Surrogate-model predictions

When an interstitial N atom paired with Si occupying one Hf site at nearest-neighbour distance in HfO2 (Pca21) is calculated with ML-HSE06, the pair binding energy (Si_Hf(0) + N_i(-1) → Si_Hf–N_i(-1)) is 1.13 eV.
When the nearest-neighbour configuration of substitutional F on the N site and Ag substituting for Si in Si2N2O (Cmc21) is calculated with ML-predicted HSE06, the charge-conserving binding energy for Ag_Si(-1) + F_N(+2) → Ag_Si–F_N(+1) is 3.14 eV.
We ran ML-predicted HSE06 on Na on Ga's site next to interstitial Be in β-Ga2O3 (C2/m) and found that its association energy for Na_Ga(-1) + Be_i(+2) → Na_Ga–Be_i(+1) is 1.74 eV.
When Si on Ge's site next to interstitial Mn in diamond-cubic Ge is calculated with surrogate HSE06, the complex binding energy for total charge +1 is 0.13 eV.
We ran surrogate HSE06 on Be on Zr's site next to Y on Hf's site in Hf0.5Zr0.5O2 in hafnia's polar orthorhombic form, with Hf and Zr in alternate (001) planes and found that its fixed-charge binding energy (q = -3) is -0.03 eV.
We ran ML-estimated HSE06 on Hf on Ga's site next to W on Ga's site in wurtzite GaN and found that its binding energy (positive if they attract) (Hf_Ga(+1) + W_Ga(0) + e⁻ → Hf_Ga–W_Ga(0)) is 0.41 eV.
When Ba on Zr's site next to P on Zr's site in monoclinic ZrO2 (P21/c) is calculated with estimated HSE06, the binding energy at E_F = the conduction band's bottom is -0.14 eV.
When the first-neighbour pair formed by the Li_i defect and Cl on the O sublattice in wurtzite ZnO is calculated with surrogate HSE06, the binding energy at E_F = mid-gap is -0.43 eV.
When a single H interstitial adjacent to the B-on-Al substitution in zinc-blende AlAs is calculated with ML-HSE06, the binding energy for B_Al(0) + H_i(-1) → B_Al–H_i(-1) is 0.53 eV.
When W substituting for C beside I on the C site in 3C-SiC is calculated with ML-predicted HSE06, the binding energy (positive if they attract) (Fermi level at mid-gap) is -1.5 eV.
We ran estimated HSE06 on the Fe_Al-Cr_i complex in α-Al2O3 (R-3c) and found that its binding energy of the pair in charge state 0 is 1.41 eV.
We ran ML-HSE06 on an empty Si lattice site and interstitial K on neighbouring sites in silicon and found that its E_B (neutral) is 1.65 eV.
When a Sc_Ge substitution beside a Hf_Ge substitution in alpha-quartz GeO2 (P3121) is calculated with ML-HSE06, the association energy for Hf_Ge(0) + Sc_Ge(-1) → Hf_Ge–Sc_Ge(-1) is 0.05 eV.
We ran surrogate HSE06 on substitutional C on the N site and substitutional C on the N site on neighbouring sites in beta-Si3N4 (P63/m) and found that its pair binding energy (C_N(-1) + C_N(-1) → C_N–C_N(-2)) is -0.66 eV.
We ran ML-estimated HSE06 on interstitial Cl beside Nb on the B site in bulk hexagonal BN and found that its binding energy in the neutral charge state is 2.13 eV.
We ran ML-estimated HSE06 on the Na_i defect in the first coordination shell of N substituting for O in hexagonal La2O3 (P-3m1) and found that its energy gain upon N_O(0) + Na_i(+1) → N_O–Na_i(+1) is 0.03 eV.
We ran surrogate HSE06 on Ge on Ga's site next to interstitial H in InGaZnO4 (P2/m) (an ordered alloy) and found that its energy released by the reaction Ge_Ga(+1) + H_i(+1) → Ge_Ga–H_i(+2) is -0.33 eV.
When La on Si's site next to Sn on Ge's site in zinc-blende SiGe (F-43m) (an ordered alloy) is calculated with ML-HSE06, the binding energy (attraction positive) for La_Si(-1) + Sn_Ge(0) → La_Si–Sn_Ge(-1) is 0.03 eV.
When Cu on Ga's site next to interstitial Ni in zinc-blende GaAs (F-43m) is calculated with surrogate HSE06, the stabilization energy of the pair in Cu_Ga(-2) + Ni_i(0) → Cu_Ga–Ni_i(-2) is 0.34 eV.
When an interstitial N atom and a single Li atom replacing Al side by side in wurtzite AlN (P63mc) is calculated with surrogate HSE06, the association energy for Li_Al(0) + N_i(+1) → Li_Al–N_i(+1) is 2.88 eV.
When boron at a carbon site paired with chlorine at a carbon site in cubic diamond (C) is calculated with ML-predicted HSE06, the binding energy with pair and constituents neutral is 5.85 eV.
When an O vacancy beside W on the Si site in ZrSiO4 (I41/amd) is calculated with surrogate HSE06, the pair binding energy (W_Si(+2) + v_O(0) → W_Si–v_O(+2)) is 1.74 eV.
We ran ML-estimated HSE06 on Re substituting for Mo beside a P atom occupying a Mo site in 2H-MoS2 (P63/mmc) and found that its charge-neutral pair binding energy is 1.1 eV.
When a nearest-neighbor pair of a C_La substitution and carbon on the aluminum site in rhombohedral LaAlO3 is calculated with ML-predicted HSE06, the pair binding energy at total charge -2 is 2.5 eV.
When the nearest-neighbour configuration of I occupying one Se site and Si substituting for W in bulk 2H-WSe2 is calculated with ML-HSE06, the binding energy (positive if they attract) (Fermi level at the valence band's top) is 0.12 eV.
We ran ML-estimated HSE06 on Si on In's site next to interstitial Co in zinc-blende InP and found that its complex binding energy with E_F at the conduction band's bottom is -0.29 eV.
When a complex of fluorine replacing an oxygen atom and a Re_Si substitution in α-quartz SiO2 is calculated with estimated HSE06, the equilibrium binding energy at mid-gap is 0.67 eV.
When the Ba_Sn-S_O complex in litharge-type SnO is calculated with ML-HSE06, the binding energy (positive if they attract) (Ba_Sn(0) + S_O(0) → Ba_Sn–S_O(0)) is -0.04 eV.